Surrogate-model predictions for real and hypothetical materials (not first-principles results).

[ML-r2SCAN+rVV10] N-terminated TaN(0001) (tungsten carbide structure) covered by Pb(001): spacing = 1.92 Å
[ML-r2SCAN+rVV10] TiB(101) (FeB structure) covered by Cr(110): spacing = 1.65 Å
[ML-r2SCAN+rVV10] PbWO4(001) (scheelite structure) covered by Rh(001): spacing = 1.74 Å
[ML-r2SCAN+rVV10] Mg-terminated KMgF3(001) (cubic perovskite structure) covered by Al(001): spacing = 2.40 Å
[ML-r2SCAN+rVV10] TiN(110) (rock salt structure) covered by RuAl(110): spacing = 2.03 Å
[ML-r2SCAN+rVV10] TaN-terminated TaN(0001) (ε-TaN structure) covered by Rh(001): spacing = 1.89 Å
[ML-r2SCAN+rVV10] Li2O(110) (antifluorite structure) covered by W(110): spacing = 2.25 Å
[ML-r2SCAN+rVV10] CoSi(110) (FeSi structure) covered by AgMg(110): spacing = 1.71 Å
[ML-r2SCAN+rVV10] GaPO4(01−12) (berlinite structure) covered by Nb(110): spacing = 1.36 Å
[ML-r2SCAN+rVV10] B-terminated ScB2(11−21) (aluminium diboride structure) covered by Au(111): spacing = 1.69 Å
[ML-r2SCAN+rVV10] Ta(110) on BN(0001) (layered boron nitride structure): spacing = 2.59 Å
[ML-r2SCAN+rVV10] W-terminated WC(0001) (tungsten carbide structure) covered by Ca(111): spacing = 2.84 Å
[ML-r2SCAN+rVV10] CuPd(110) on GeO2(0001) (quartz structure): spacing = 2.67 Å
[ML-r2SCAN+rVV10] Si-terminated RuSi(111) (caesium chloride structure) covered by Ga(010): spacing = 1.67 Å
[ML-r2SCAN+rVV10] Al-terminated Ta2AlC(0001) (211 MAX structure) covered by Al(111): spacing = 2.35 Å
[ML-r2SCAN+rVV10] IrO2(100) (rutile structure) covered by Cd(0001): spacing = 1.62 Å
[ML-r2SCAN+rVV10] Al3Sc(111) on B-ended ZrB2(0001) (aluminium diboride structure): spacing = 1.89 Å
[ML-r2SCAN+rVV10] Mo-terminated MoC(0001) (tungsten carbide structure) covered by TiAl(101): spacing = 2.34 Å
[ML-r2SCAN+rVV10] MoN(0001) (δ-MoN structure) covered by Ga(010): spacing = 1.14 Å
[ML-r2SCAN+rVV10] Mo2B(101) (CuAl2 structure) covered by Pb(001): spacing = 1.89 Å
[ML-r2SCAN+rVV10] TeO2(101) (paratellurite structure) covered by Bi(0001): spacing = 2.70 Å
[ML-r2SCAN+rVV10] Ni(001) on TiSi(001) (FeB structure): spacing = 1.49 Å
[ML-r2SCAN+rVV10] BN(0001) (layered boron nitride structure) covered by Ni(001): spacing = 2.33 Å
[ML-r2SCAN+rVV10] Mo(110) on MgSiN2(010) (β-NaFeO2 structure): spacing = 1.74 Å
[ML-r2SCAN+rVV10] TaN(001) (rock salt structure) covered by Pd(001): spacing = 2.07 Å
[ML-r2SCAN+rVV10] OsO2(101) (rutile structure) covered by Rh(001): spacing = 1.59 Å
[ML-r2SCAN+rVV10] B-terminated MoB2(0001) (rhombohedral MoB2 structure) covered by Cu3Au(111): spacing = 1.95 Å
[ML-r2SCAN+rVV10] Ti2N(111) (anti-rutile structure) covered by Sn(100): spacing = 2.33 Å
[ML-r2SCAN+rVV10] Ta-terminated TaB2(0001) (aluminium diboride structure) covered by Mo(110): spacing = 2.32 Å
[ML-r2SCAN+rVV10] Hf(0001) on CaTiO3(001) (orthorhombic perovskite structure): spacing = 1.14 Å
[ML-r2SCAN+rVV10] Al-terminated Ta2AlC(0001) (211 MAX structure) covered by Sb(0001): spacing = 2.44 Å
[ML-r2SCAN+rVV10] BiOCl(001) (matlockite structure) covered by W(110): spacing = 2.32 Å